A fitted model's guesses for real and hypothetical materials

orthorhombic NiGe(001) on rhombohedral LaCuO2(01-12) | ML-r2SCAN+rVV10 (remark: this method failed a lab check) | interface separation energy 1.1 J/m²
tetragonal InGaP2(100) [zincblende (110)] on monoclinic Ba3P14(10-1) | ML-r2SCAN+rVV10 (remark: this method failed a lab check) | interface separation energy 0.5 J/m²
rock-salt NdS(100) on tetragonal TiGa3(001) | ML-r2SCAN+rVV10 (remark: this method failed a lab check) | interface separation energy 1.6 J/m²
trigonal Se(10-10) on spinel ZnCr2O4(100) | ML-r2SCAN+rVV10 (remark: this method failed a lab check) | interface separation energy 0.7 J/m²
tetragonal BaNb7O9(001) on monoclinic Pt6Si5(001) | ML-r2SCAN+rVV10 (remark: this method failed a lab check) | interface separation energy 1.6 J/m²
Fm-3m Au(111) on I-4 Cu2ZnSnS4(001) | ML-r2SCAN+rVV10 (remark: this method failed a lab check) | interface separation energy 1.2 J/m²
C15 YRh2(110) on cubic RuAl(110) | ML-r2SCAN+rVV10 (remark: this method failed a lab check) | interface separation energy 4.0 J/m²
P-3m1 BaMg2P2(10-11) on P6/mmm YSi2(11-20) | ML-r2SCAN+rVV10 (remark: this method failed a lab check) | interface separation energy 0.9 J/m²
Fm-3m Pt(100) on Pn-3m SiC2N4(100) | ML-r2SCAN+rVV10 (remark: this method failed a lab check) | interface separation energy 1.5 J/m²
R-3m Sr2NBr(0001) on P63/mcm Y5Si3(0001) | ML-r2SCAN+rVV10 (remark: this method failed a lab check) | interface separation energy 0.9 J/m²
trigonal HfS2(0001) on olivine-type BeAl2O4(100) | ML-r2SCAN+rVV10 (remark: this method failed a lab check) | interface separation energy 0.6 J/m²
cubic LaSe(100) on cubic Yb(110), coincidence cell 2 | ML-r2SCAN+rVV10 (remark: this method failed a lab check) | interface separation energy 1.1 J/m²
tetragonal TaAs(001) on hexagonal Co(10-10) | ML-r2SCAN+rVV10 (remark: this method failed a lab check) | interface separation energy 4.8 J/m²
hexagonal CaP(10-10) on Ruddlesden-Popper Ba2ZrS4(001) | ML-r2SCAN+rVV10 (remark: this method failed a lab check) | interface separation energy 1.0 J/m²
cubic SiGe(110) on tetragonal Ba2PbO4(001) | ML-r2SCAN+rVV10 (remark: this method failed a lab check) | interface separation energy 1.5 J/m²
Pm-3m ScPt3(111) on P63/mmc WSe2(0001), fit 2 | ML-r2SCAN+rVV10 (remark: this method failed a lab check) | interface separation energy 1.0 J/m²
cubic SrF2(111) on monoclinic HfSe3(001) | ML-r2SCAN+rVV10 (remark: this method failed a lab check) | interface separation energy 0.3 J/m²
Fd-3m Ge(111) on Pnma Sr2Ge(100) | ML-r2SCAN+rVV10 (remark: this method failed a lab check) | interface separation energy 1.6 J/m²
I-42d MgGeP2(101) on Pm-3n Nb3Te(111) | ML-r2SCAN+rVV10 (remark: this method failed a lab check) | interface separation energy 3.2 J/m²
cubic HfO2(111) on tetragonal ZnGeP2(101) | ML-r2SCAN+rVV10 (remark: this method failed a lab check) | interface separation energy 0.7 J/m²
P63/mmc PtSn(10-10) on R-3c CaCO3(0001) | ML-r2SCAN+rVV10 (remark: this method failed a lab check) | interface separation energy 0.5 J/m²
cubic SrTl(110) on B2 YAg(110) | ML-r2SCAN+rVV10 (remark: this method failed a lab check) | interface separation energy 1.6 J/m²
cubic TaN(100) on orthorhombic Co2Si(001) | ML-r2SCAN+rVV10 (remark: this method failed a lab check) | interface separation energy 3.1 J/m²
cubic Mo3Ge(110) on wurtz-stannite Cu2CdSiS4(010) | ML-r2SCAN+rVV10 (remark: this method failed a lab check) | interface separation energy 2.4 J/m²